Every entry in this file is a machine-learned estimate of what the listed functional would return, not a calculated or measured result. Some random noise has been added.

The short answer is that the surrogate HSE06 pairing energy for neutral pair from neutral constituents (isolated defects minus complex) for N on O's site next to Se on O's site in cubic Sc2O3 (Ia-3) is 0.2 eV.
Our surrogate HSE06 estimate of the binding energy (positive if they attract) (between neutral defects) for the Zn_{i}–Au_{i} pair in Si (silicon) is about 1.2 eV.
The binding energy for neutral defects (positive means attraction) for As on In's site next to interstitial Cr in bixbyite In2O3 (Ia-3), according to surrogate HSE06, is 1.1 eV.
In the case of a pair made of Ni in an interstitial position and Mg on the Si site (Ni<sub>i</sub>–Mg<sub>Si</sub>) in zinc-blende SiGe (F-43m, no. 216, an ordered alloy), the binding energy (positive if they attract) (between neutral defects) from surrogate HSE06 is 1.64 eV.
Evaluating the relaxed adhesion energy (work per area to split the interface, minimized over which surface keeps the impurity) for an overlayer of Pd(111) on MoC(10-10) with 4.9e14 atoms/cm² of N at the buried interface (remark: not checked against measurements) with surrogate r2SCAN gives 2.5 J/m^2.
According to surrogate HSE06, the binding energy E<sub>b</sub> (neutral pair from neutral constituents, positive means attraction) for Au incorporated on the Si sublattice next to Hf incorporated on the Si sublattice (Au<sub>Si</sub>–Hf<sub>Si</sub>) in zinc-blende silicon carbide equals about 0.4 eV.
This section concerns the Co(In)–Ge(In) pair in indium phosphide (InP), whose binding energy (positive if they attract) (between neutral defects) in surrogate HSE06 is 0.4 eV.
For reference, the surrogate HSE06 binding energy (positive if they attract) (between neutral defects) for a pair made of a Br-for-O substitution and a Co interstitial (Br_O–Co_i) in rhombohedral lanthanum aluminum oxide is -0.1 eV.
